Task: estimate the ML-r²SCAN result for Ni$_{3}$Au$_{2}$As$_{4}$ (C2/m).
Answer: ρ 10.0 g cm⁻³